Machine-learning estimates, not calculations

Compound, Space group, Case, Functional, Remark, Result
wurtzite AlN, -, vacancy of N next to interstitial Be, ML-HSE06, shallow levels aren't counted, +3/+2 level relative to the VBM 2.3 eV
"Hf0.5Zr0.5O2 in hafnia's polar orthorhombic form, with Hf and Zr in alternate (001) planes", -, missing Hf atom beside a Na atom occupying a Hf site, ML-predicted HSE06, shallow levels aren't counted, ε(-2/-3) above the valence band maximum 1.81 eV
3C-SiC, -, Cl_C-Ga_C pair, estimated HSE06, -, binding energy (positive if they attract) (between neutral defects) 1.9 eV
wurtzite GaN, -, Al_Ga-Sb_Ga pair, surrogate HSE06, -, binding energy (positive if they attract) (Fermi level at mid-gap) -0.02 eV
diamond cubic Si, Fd-3m, Pt_Si substitutional defect with substitutional Mg on the Si site as its nearest neighbour, ML-predicted HSE06, -, pair binding energy at total charge 0 2.18 eV
monoclinic ZrO2, P21/c, Si at a site normally held by Zr in the first coordination shell of Al on the Zr sublattice, surrogate HSE06, shallow levels aren't counted, ε(+2/+1) referenced to the valence band edge 0.43 eV
YF3, -, "S_int carrying total charge +2, orthorhombic", ML-estimated HSE06, -, migration energy 1.25 eV
θ-Al2O3, -, La_Al substitution next to Sr replacing an Al atom, estimated HSE06, -, "energy lowering upon pairing, La_Al(0) + Sr_Al(+1) → La_Al–Sr_Al(+1) 0.56 eV"
monoclinic HfO2, -, Ba on Hf's site next to interstitial Co, estimated HSE06, -, binding energy (positive if they attract) (between neutral defects) 5.07 eV
zinc-blende GaAs, -, vacancy of As next to interstitial Cl, ML-estimated HSE06, -, binding energy of the neutral pair 2.39 eV
"hafnon, HfSiO4", -, nearest-neighbor pair of Ta replacing a Si atom and Be in place of one Si atom, ML-HSE06, shallow levels aren't counted, thermodynamic charge transition level (+1/0) from the valence band 1.23 eV
bixbyite In2O3, -, Cl_i-Cr_i pair, surrogate HSE06, -, binding energy (positive if they attract) (Cl_i(+1) + Cr_i(0) → Cl_i–Cr_i(+1)) 0.51 eV
Ge, -, "+3 state of interstitial Mo atoms, diamond-cubic", ML-estimated HSE06, -, migration barrier 1.51 eV
C, Fd-3m, Mg on C's site next to interstitial Mn, ML-predicted HSE06, shallow levels aren't counted, energy of the +1/0 transition above the valence band top 2.31 eV
α-quartz SiO2, -, one Be atom in an interstitial position paired with interstitial Li at nearest-neighbour distance, estimated HSE06, -, energy gain upon Be_i(0) + Li_i(-1) → Be_i–Li_i(-1) 0.57 eV
rock-salt MgO, -, substitutional Na on the Mg sublattice diffusing with a Mg vacancy [-3], ML-estimated HSE06, -, migration energy 2.01 eV
orthorhombic NiSi, -, Ca_Si-V_Si pair, ML-r2SCAN, -, migration barrier 2.06 eV
ZnO, P63mc, "B on Zn moving with a neighbouring V_Zn in the -1 charge state, wurtzite", estimated r2SCAN, -, migration barrier 2.03 eV
Si2N2O, Cmc21, Cr_i interstitial beside a F atom occupying an O site, ML-HSE06, shallow levels aren't counted, location of ε(+1/0) above the valence band edge 3.03 eV
bixbyite Sc2O3, -, Ni_Sc substitutional defect in the first coordination shell of N occupying one O site, ML-HSE06, shallow levels aren't counted, -2/-3 charge-state transition energy above the VBM 5.3 eV
zinc-blende BAs, -, Ti_B bound to a nearest-neighbour B vacancy carrying total charge -2, ML-predicted r2SCAN, -, migration energy 3.6 eV
β-Si3N4, -, Ge on the Si sublattice adjacent to Zr at a site normally held by Si, estimated HSE06, -, "binding energy, neutral complex from neutral partners -0.05 eV"
TiC, Fm-3m, "interstitial F, rock-salt", estimated r2SCAN, -, hopping barrier for long-range diffusion 2.74 eV
monoclinic Ga2O3, -, vacancy of Ga next to interstitial Cr, surrogate HSE06, -, reaction energy gain for v_Ga(-1) + Cr_i(+2) → v_Ga–Cr_i(+1) 4.41 eV